{"formula": "lithium hafnium arsenide (Li2HfAs2)", "sg": "P-3m1, #164", "xc": "ML-r2SCAN with spin–orbit coupling", "valence-band spin-splitting energy [meV]": 0.0}
{"formula": "sodium aluminum actinium fluoride (Na2AlAcF8)", "sg": "I-4m2, #119", "xc": "ML-r2SCAN with spin–orbit coupling", "valence-band spin-splitting energy [meV]": 1.5}
{"formula": "CeSi3SeO5", "sg": "P4/nmm, #129", "xc": "ML-r2SCAN with spin–orbit coupling", "valence-band spin-splitting energy [meV]": 0.0}
{"formula": "SrCaY4Cl8F8", "sg": "C2/m, #12", "xc": "ML-r2SCAN with spin–orbit coupling", "valence-band spin-splitting energy [meV]": 0.0}